Surrogate-model predictions

We ran ML-predicted r2SCAN+rVV10 on the tetragonal TiH₂(112)/antifluorite K₂S(111) interface (remark: this method failed a lab check: work of separation) and found that its work of separation (WoS) is 0.65 J/m2.
When Cmcm HfGe2(021) on I4/mmm Ba2ZrO4(110) is calculated with ML-predicted r2SCAN+rVV10 (remark: this method failed a lab check: work of separation), the work of separation (WoS) is 1.02 J/m2.
We ran ML-predicted r2SCAN+rVV10 on the cubic CoSi₂(110)/cubic ScSe(100) interface and found that its work of separation (WoS) is 2 J/m2.
We ran ML-predicted r2SCAN+rVV10 on the orthorhombic P₂O₅(100)/cubic BeS(100) interface and found that its work of separation (WoS) is 0.62 J/m2.
When the trigonal ZrTe₂(0001)/cubic Mg₂Ge(111) interface is calculated with ML-predicted r2SCAN+rVV10 (remark: this method failed a lab check: work of separation), the work of separation (WoS) is 0.64 J/m2.
When the AlB2-type YbSi₂(112̄0)/γ′-Cu₃Al(021) interface is calculated with ML-predicted r2SCAN+rVV10, the work of separation (WoS) is 2 J/m2.
We ran ML-predicted r2SCAN+rVV10 on the MAX-phase Ti₂AlN(0001)/hexagonal Cd(101̄1) interface and found that its work of separation (WoS) is 3.1 J/m2.
When the cubic InSb(110)/cubic CsH(100) interface is calculated with ML-predicted r2SCAN+rVV10, the work of separation (WoS) is 0.23 J/m2.